These calculated values have been blurred a little, so none is exact

MgO, H_i–Ga_Mg pair by approximate HSE06 -> E_b (Ga_Mg^{-} + H_i^{-} → (Ga_Mg–H_i)^{2-}, positive means attraction) -0.09 eV
InP, V_P–Si_In pair by approximate HSE06 (remark: at or just beyond a band edge in HSE06) -> (−/0) CTL above the VBM 1.32 eV
GaN, H_i–Sc_Ga pair by approximate HSE06 -> E_b (Sc_Ga^{0} + H_i^{+} → (Sc_Ga–H_i)^{+}, positive means attraction) 0.49 eV
2H-WS2 in P6_3/mmc, No. 194, O_S–C_S pair by approximate HSE06 (remark: C_S–O_S(0) has its parts in two layers) -> E_b (neutral pair from neutral constituents, positive means attraction) -0.28 eV
4H-SiC, P_C–Al_Si pair by approximate HSE06 -> E_b (Fermi energy at mid-gap, positive means attraction) 0.55 eV
sinoite (Si2N2O), H_i–V_Si pair by approximate HSE06 (remark: v_Si–H_i(-3) may not be converged; v_Si(-4) may not be converged; v_Si can rearrange into a lower defect) -> E_b (Fermi energy at the conduction band edge, positive means attraction) 0.33 eV
Y3Al5O12 in Ia-3d, Mo migration by the interstitial mechanism, garnet, charge +2, unpaired electrons: 2 by approximate HSE06 -> ΔE_m for 3D migration 1.1 eV
β-Ga2O3 in C2/m, No. 12, H_i–Be_Ga pair by approximate HSE06 -> E_b (Be_Ga^{0} + H_i^{+} → (Be_Ga–H_i)^{+}, positive means attraction) -0.04 eV